Estimated by a model fitted to DFT

- Cmmm Ta5B6(010) on Pm-3m FeRh(110): estimated r2SCAN+rVV10 interface separation energy 5.12 J/m2
- Cs2GeF6(111) covered by MoSi2(101): estimated r2SCAN+rVV10 (remark: this method failed a lab check: work of separation) interface separation energy 0.44 J/m2